Approximate values from a learned model for possibly hypothetical materials (not calculations).

- β-(Al0.75Ga0.25)2O3/β-Al1.25In0.25Ga0.5O3 heterostructure, (001) orientation, at the in-plane lattice constant of β-Ga2O3: an ML model of a dielectric-dependent hybrid+SOC (remark: this method failed a lab check) electron barrier from the first layer into the second -0.6 eV
- β-(In0.125Ga0.875)2O3/β-AlIn0.5Ga0.5O3 heterostructure, (010) orientation, at the in-plane lattice constant of β-Al0.25Ga1.75O3: an ML model of a dielectric-dependent hybrid+SOC (remark: this method failed a lab check) electron barrier from the first layer into the second 0.3 eV
- PbZr0.75Sn0.25O3/LaIn0.25Lu0.75O3 heterostructure, (001) orientation, at the in-plane lattice constant of BaHf0.75Ti0.25O3: an ML model of a dielectric-dependent hybrid+SOC (remark: this method failed a lab check) electron barrier from the first layer into the second 2.6 eV
- SrTiO3/SrSnO3 on KTaO3(001): an ML model of a dielectric-dependent hybrid+SOC (remark: this method failed a lab check) electron barrier from the first layer into the second 0.2 eV
- Ba0.5Sr0.5TiO3/LaScO3 heterostructure, (001) orientation, at the in-plane lattice constant of AgTa0.25Nb0.75O3: an ML model of a dielectric-dependent hybrid+SOC (remark: this method failed a lab check) electron barrier from the first layer into the second 2.7 eV
- β-(Al0.25Ga0.75)2O3/β-Al0.5In0.25Ga1.25O3 heterostructure, (001) orientation, at the in-plane lattice constant of β-In0.25Ga1.75O3: an ML model of a dielectric-dependent hybrid+SOC (remark: this method failed a lab check) electron barrier from the first layer into the second -0.1 eV
- β-Al0.75In0.5Ga0.75O3/β-Al1.5In0.25Ga0.25O3 heterostructure, (010) orientation, at the in-plane lattice constant of β-In0.25Ga1.75O3: an ML model of a dielectric-dependent hybrid+SOC (remark: this method failed a lab check) electron barrier from the first layer into the second 0.9 eV
- Y0.5Bi0.5ScO3/Sr0.5Ca0.5Zr0.5Ti0.5O3 heterostructure, (001) orientation, at the in-plane lattice constant of SrTiO3: an ML model of a dielectric-dependent hybrid+SOC (remark: this method failed a lab check) electron barrier from the first layer into the second -0.8 eV
- β-(Al0.625Ga0.375)2O3/β-(In0.125Ga0.875)2O3 heterostructure, (−201) orientation, at the in-plane lattice constant of β-AlGaO3: an ML model of a dielectric-dependent hybrid+SOC (remark: this method failed a lab check) electron barrier from the first layer into the second -1.2 eV
- KTa0.5Nb0.5O3/Sr0.5Ca0.5SnO3 heterostructure, (001) orientation, at the in-plane lattice constant of KTaO3: an ML model of a dielectric-dependent hybrid+SOC (remark: this method failed a lab check) electron barrier from the first layer into the second 0.8 eV
- PbZr0.25Ge0.75O3/CaSnO3 heterostructure, (001) orientation, at the in-plane lattice constant of SrHfO3: an ML model of a dielectric-dependent hybrid+SOC (remark: this method failed a lab check) electron barrier from the first layer into the second 0.1 eV
- Y0.5Bi0.5ScO3/KNbO3 heterostructure, (001) orientation, at the in-plane lattice constant of KTaO3: an ML model of a dielectric-dependent hybrid+SOC (remark: this method failed a lab check) electron barrier from the first layer into the second -2.1 eV
- β-(Al0.125Ga0.875)2O3/β-Al0.25In0.5Ga1.25O3 heterostructure, (−201) orientation, at the in-plane lattice constant of β-Ga2O3: an ML model of a dielectric-dependent hybrid+SOC (remark: this method failed a lab check) electron barrier from the first layer into the second -0.2 eV
- PbSnO3/AgTaO3 on BaSnO3(001): an ML model of a dielectric-dependent hybrid+SOC (remark: this method failed a lab check) electron barrier from the first layer into the second 0.3 eV
- β-(Al0.625Ga0.375)2O3/β-(Al0.25Ga0.75)2O3 heterostructure, (010) orientation, at the in-plane lattice constant of β-Al0.25Ga1.75O3: an ML model of a dielectric-dependent hybrid+SOC (remark: this method failed a lab check) electron barrier from the first layer into the second -0.8 eV
- β-(Al0.375Ga0.625)2O3/β-Al0.75In0.5Ga0.75O3 heterostructure, (001) orientation, at the in-plane lattice constant of β-Al0.5Ga1.5O3: an ML model of a dielectric-dependent hybrid+SOC (remark: this method failed a lab check) electron barrier from the first layer into the second -0.7 eV
- SrHfO3/K0.5Na0.5Nb0.5Sb0.5O3 on K0.5Ag0.5SbO3(001): an ML model of a dielectric-dependent hybrid+SOC (remark: this method failed a lab check) electron barrier from the first layer into the second -1.7 eV
- SrTiO3/Ba0.5Pb0.5TiO3 heterostructure, (001) orientation, at the in-plane lattice constant of BiAlO3: an ML model of a dielectric-dependent hybrid+SOC (remark: this method failed a lab check) electron barrier from the first layer into the second -0.2 eV
- β-Ga2O3/β-AlIn0.25La0.75O3 heterostructure, (−201) orientation, at the in-plane lattice constant of β-Al1.25Ga0.75O3: an ML model of a dielectric-dependent hybrid+SOC (remark: this method failed a lab check) electron barrier from the first layer into the second 1.4 eV
- K0.5Na0.5TaO3/SrHf0.75Ti0.25O3 heterostructure, (001) orientation, at the in-plane lattice constant of AgTaO3: an ML model of a dielectric-dependent hybrid+SOC (remark: this method failed a lab check) electron barrier from the first layer into the second 0.9 eV
- SrSnO3/SrHfO3 on BaTiO3(001): an ML model of a dielectric-dependent hybrid+SOC (remark: this method failed a lab check) electron barrier from the first layer into the second 2.1 eV
- SrZr0.25Ti0.75O3/KTaO3 on PrScO3(001): an ML model of a dielectric-dependent hybrid+SOC (remark: this method failed a lab check) electron barrier from the first layer into the second -0.1 eV
- YInO3/NaSbO3 heterostructure, (001) orientation, at the in-plane lattice constant of SrTi0.75Ge0.25O3: an ML model of a dielectric-dependent hybrid+SOC (remark: this method failed a lab check) electron barrier from the first layer into the second -2.6 eV
- SrZrO3/Sr0.5Pb0.5ZrO3 heterostructure, (001) orientation, at the in-plane lattice constant of BiYO3: an ML model of a dielectric-dependent hybrid+SOC (remark: this method failed a lab check) electron barrier from the first layer into the second -0.3 eV